{"formula": "InI(010) deposited on In2O3(100)", "xc": "ML-r2SCAN+rVV10", "remark": "this method failed a lab check", "work per unit area to separate the interface into two free surfaces [J/m^2]": 1.26}
{"formula": "Pca21 HfO2(210) on R-3m Sr3P2O8(0001)", "xc": "ML-r2SCAN+rVV10", "remark": "this method failed a lab check", "work per unit area to separate the interface into two free surfaces [J/m^2]": 1.41}
{"formula": "YPtSb(110) deposited on Ag2GeO3(001)", "xc": "ML-r2SCAN+rVV10", "remark": "this method failed a lab check", "work per unit area to separate the interface into two free surfaces [J/m^2]": 2.41}
{"formula": "Pnnm NiSb2(110) on Fm-3m HgF2(110)", "xc": "ML-r2SCAN+rVV10", "remark": "this method failed a lab check", "work per unit area to separate the interface into two free surfaces [J/m^2]": 1.58}
{"formula": "Cmcm Y3Ge4(001) on Cmce BaSiN2(010)", "xc": "ML-r2SCAN+rVV10", "remark": "this method failed a lab check", "work per unit area to separate the interface into two free surfaces [J/m^2]": 0.80}
{"formula": "TbZn(110) deposited on Ca2Sn(100)", "xc": "ML-r2SCAN+rVV10", "remark": "this method failed a lab check", "work per unit area to separate the interface into two free surfaces [J/m^2]": 1.26}
{"formula": "Pt3Ge(211) deposited on LaScO3(001), fit 2", "xc": "ML-r2SCAN+rVV10", "remark": "this method failed a lab check", "work per unit area to separate the interface into two free surfaces [J/m^2]": 1.71}
{"formula": "P6/mmm ThNi2(10-10) on R-3m Ba2NF(10-14)", "xc": "ML-r2SCAN+rVV10", "remark": "this method failed a lab check", "work per unit area to separate the interface into two free surfaces [J/m^2]": 2.14}
{"formula": "trigonal Si3N4(10-10) deposited on BiI3(0001)", "xc": "ML-r2SCAN+rVV10", "remark": "this method failed a lab check", "work per unit area to separate the interface into two free surfaces [J/m^2]": 0.58}
{"formula": "tetragonal MoO2(100) deposited on Ag2GeS3(100)", "xc": "ML-r2SCAN+rVV10", "remark": "this method failed a lab check", "work per unit area to separate the interface into two free surfaces [J/m^2]": 0.19}
{"formula": "Pm-3m LaSn3(110) on Fm-3m BaS(100)", "xc": "ML-r2SCAN+rVV10", "remark": "this method failed a lab check", "work per unit area to separate the interface into two free surfaces [J/m^2]": 0.67}
{"formula": "CoSi2(111) deposited on KF(100)", "xc": "ML-r2SCAN+rVV10", "remark": "this method failed a lab check", "work per unit area to separate the interface into two free surfaces [J/m^2]": 0.31}
{"formula": "cubic CdS(110) deposited on Zr2Ni(110)", "xc": "ML-r2SCAN+rVV10", "remark": "this method failed a lab check", "work per unit area to separate the interface into two free surfaces [J/m^2]": 2.69}
{"formula": "CaO2H2(0001) deposited on ZnTe2O5(010) [Pbcn]", "xc": "ML-r2SCAN+rVV10", "remark": "this method failed a lab check", "work per unit area to separate the interface into two free surfaces [J/m^2]": 0.37}
{"formula": "I4/mmm Ba4As2O(001) on Cm AlGa3N4(010) [wurtzite (11-20)]", "xc": "ML-r2SCAN+rVV10", "remark": "this method failed a lab check", "work per unit area to separate the interface into two free surfaces [J/m^2]": 1.05}
{"formula": "Pt(111) deposited on HfGeO4(001)", "xc": "ML-r2SCAN+rVV10", "remark": "this method failed a lab check", "work per unit area to separate the interface into two free surfaces [J/m^2]": 1.07}
{"formula": "LaP(100) deposited on Zr2InN(10-10), fit 3", "xc": "ML-r2SCAN+rVV10", "remark": "this method failed a lab check", "work per unit area to separate the interface into two free surfaces [J/m^2]": 1.01}
{"formula": "1T'-MoTe2(001) deposited on CaI2(0001)", "xc": "ML-r2SCAN+rVV10", "remark": "this method failed a lab check", "work per unit area to separate the interface into two free surfaces [J/m^2]": 0.21}
{"formula": "R32 Ni3Se2(10-11) on P-4m2 AlInAs2(112) [zincblende (110)]", "xc": "ML-r2SCAN+rVV10", "remark": "this method failed a lab check", "work per unit area to separate the interface into two free surfaces [J/m^2]": 0.78}
{"formula": "VN(100) deposited on TiO2(101) [I41/amd]", "xc": "ML-r2SCAN+rVV10", "remark": "this method failed a lab check", "work per unit area to separate the interface into two free surfaces [J/m^2]": 1.03}
{"formula": "SmSF(001) deposited on PbTe(110)", "xc": "ML-r2SCAN+rVV10", "remark": "this method failed a lab check", "work per unit area to separate the interface into two free surfaces [J/m^2]": 0.42}
{"formula": "Fm-3m Au(110) on F-43m GaAs(100)", "xc": "ML-r2SCAN+rVV10", "remark": "this method failed a lab check", "work per unit area to separate the interface into two free surfaces [J/m^2]": 1.79}
{"formula": "Fm-3m PbS(100) on F-43m TiNiSn(110)", "xc": "ML-r2SCAN+rVV10", "remark": "this method failed a lab check", "work per unit area to separate the interface into two free surfaces [J/m^2]": 1.76}
{"formula": "CoS2(100) deposited on hexagonal ZnS(10-10) [4H polytype]", "xc": "ML-r2SCAN+rVV10", "remark": "this method failed a lab check", "work per unit area to separate the interface into two free surfaces [J/m^2]": 0.59}
{"formula": "NbAs(101) deposited on WC(11-20)", "xc": "ML-r2SCAN+rVV10", "remark": "this method failed a lab check", "work per unit area to separate the interface into two free surfaces [J/m^2]": 3.63}
{"formula": "AlAs(110) deposited on RuAl2(111)", "xc": "ML-r2SCAN+rVV10", "remark": "this method failed a lab check", "work per unit area to separate the interface into two free surfaces [J/m^2]": 1.56}
{"formula": "Pd4Se(100) deposited on Ba2HfS4(001)", "xc": "ML-r2SCAN+rVV10", "remark": "this method failed a lab check", "work per unit area to separate the interface into two free surfaces [J/m^2]": 1.61}
{"formula": "C2/m TaSb2(10-1) on Pm-3m ZrRh3(111)", "xc": "ML-r2SCAN+rVV10", "remark": "this method failed a lab check", "work per unit area to separate the interface into two free surfaces [J/m^2]": 2.59}
{"formula": "SiGe(110) deposited on rhombohedral LaAlO3(11-20)", "xc": "ML-r2SCAN+rVV10", "remark": "this method failed a lab check", "work per unit area to separate the interface into two free surfaces [J/m^2]": 1.88}
{"formula": "hexagonal MoTe2(0001) deposited on tetragonal NiS(100)", "xc": "ML-r2SCAN+rVV10", "remark": "this method failed a lab check", "work per unit area to separate the interface into two free surfaces [J/m^2]": 0.53}
{"formula": "SnTe(100) deposited on monoclinic BiVO4(010)", "xc": "ML-r2SCAN+rVV10", "remark": "this method failed a lab check", "work per unit area to separate the interface into two free surfaces [J/m^2]": 0.48}
{"formula": "Pm-3m ScPt3(111) on P-4m2 AlInAs2(100) [zincblende (110)]", "xc": "ML-r2SCAN+rVV10", "remark": "this method failed a lab check", "work per unit area to separate the interface into two free surfaces [J/m^2]": 2.43}